{"compound": "ordered K0.5Rb0.5SrBr3", "space_group": "R3", "method": "ML-r²SCAN+rVV10 shifted to the HSE06 gap", "efficiency of an ideal solar cell 0.5 μm thick by direct absorption [%]": 0.0}
{"compound": "CsZnSb", "space_group": "P63/mmc", "method": "ML-r²SCAN+rVV10 shifted to the HSE06 gap", "efficiency of an ideal solar cell 0.5 μm thick by direct absorption [%]": 30.3}
{"compound": "LaAlTeO6", "space_group": "P-31c", "method": "ML-r²SCAN+rVV10 shifted to the HSE06 gap", "efficiency of an ideal solar cell 0.5 μm thick by direct absorption [%]": 0.0}
{"compound": "CsTcO4", "space_group": "I41/amd", "method": "ML-r²SCAN shifted to the HSE06 gap", "efficiency of an ideal solar cell 0.5 μm thick by direct absorption [%]": 0.0}
{"compound": "Ra2U2O7", "space_group": "P4/mcc", "method": "ML-r²SCAN+U shifted to the HSE06 gap", "efficiency of an ideal solar cell 0.5 μm thick by direct absorption [%]": 0.2}
{"compound": "Mg2CrNb2O8", "space_group": "P-1", "method": "ML-r²SCAN+U shifted to the HSE06 gap", "efficiency of an ideal solar cell 0.5 μm thick by direct absorption [%]": 14.4}
{"compound": "Rb2ZnSBr2", "space_group": "Cmc21", "method": "ML-r²SCAN+rVV10 shifted to the HSE06 gap", "efficiency of an ideal solar cell 0.5 μm thick by direct absorption [%]": 0.0}
{"compound": "Zn2BN2F", "space_group": "Pnma", "method": "ML-r²SCAN shifted to the HSE06 gap", "efficiency of an ideal solar cell 0.5 μm thick by direct absorption [%]": 0.0}
{"compound": "PrTlAg6Te6", "space_group": "Cc", "method": "ML-r²SCAN shifted to the HSE06 gap", "efficiency of an ideal solar cell 0.5 μm thick by direct absorption [%]": 22.9}
{"compound": "Nb2Zn2Cl3F9", "space_group": "P1", "method": "ML-r²SCAN shifted to the HSE06 gap", "efficiency of an ideal solar cell 0.5 μm thick by direct absorption [%]": 8.3}
{"compound": "Zn2Pd3O8", "space_group": "C2/m", "method": "ML-r²SCAN shifted to the HSE06 gap", "efficiency of an ideal solar cell 0.5 μm thick by direct absorption [%]": 7.5}
{"compound": "C12H11IN4O", "space_group": "P-1", "method": "ML-r²SCAN+rVV10 shifted to the HSE06 gap", "efficiency of an ideal solar cell 0.5 μm thick by direct absorption [%]": 1.1}
{"compound": "BeMn2At6", "space_group": "P-31m", "method": "ML-r²SCAN+U+rVV10 shifted to the HSE06 gap", "efficiency of an ideal solar cell 0.5 μm thick by direct absorption [%]": 2.6}
{"compound": "RbMn3Ge2Br3Cl8", "space_group": "P-1", "method": "ML-r²SCAN+U+rVV10 shifted to the HSE06 gap", "efficiency of an ideal solar cell 0.5 μm thick by direct absorption [%]": 0.4}
{"compound": "Sr3SnSeS4", "space_group": "Cmcm", "method": "ML-r²SCAN+rVV10 shifted to the HSE06 gap", "efficiency of an ideal solar cell 0.5 μm thick by direct absorption [%]": 2.9}
{"compound": "NaNd2HTe3", "space_group": "Immm", "method": "ML-r²SCAN shifted to the HSE06 gap", "efficiency of an ideal solar cell 0.5 μm thick by direct absorption [%]": 15.8}
{"compound": "Cu2CoScO5", "space_group": "C2/m", "method": "ML-r²SCAN+U shifted to the HSE06 gap", "efficiency of an ideal solar cell 0.5 μm thick by direct absorption [%]": 5.7}
{"compound": "Ti2PdO6", "space_group": "P-31m", "method": "ML-r²SCAN+U+rVV10 shifted to the HSE06 gap", "efficiency of an ideal solar cell 0.5 μm thick by direct absorption [%]": 8.7}
{"compound": "SrGdPoO6", "space_group": "C2", "method": "ML-r²SCAN+U shifted to the HSE06 gap", "efficiency of an ideal solar cell 0.5 μm thick by direct absorption [%]": 13.5}
{"compound": "Ac7GdZn7Sn7H10", "space_group": "P3m1", "method": "ML-r²SCAN shifted to the HSE06 gap", "efficiency of an ideal solar cell 0.5 μm thick by direct absorption [%]": 8.3}
{"compound": "RbZnI3", "space_group": "Cmc21", "method": "ML-r²SCAN+rVV10 shifted to the HSE06 gap", "efficiency of an ideal solar cell 0.5 μm thick by direct absorption [%]": 0.2}
{"compound": "K5BrI4", "space_group": "C2/m", "method": "ML-r²SCAN+rVV10 shifted to the HSE06 gap", "efficiency of an ideal solar cell 0.5 μm thick by direct absorption [%]": 0.1}
{"compound": "CaMnS2O7", "space_group": "C2", "method": "ML-r²SCAN shifted to the HSE06 gap", "efficiency of an ideal solar cell 0.5 μm thick by direct absorption [%]": 0.0}
{"compound": "S12H17Cl3N2Pd", "space_group": "P-1", "method": "ML-r²SCAN+rVV10 shifted to the HSE06 gap", "efficiency of an ideal solar cell 0.5 μm thick by direct absorption [%]": 8.4}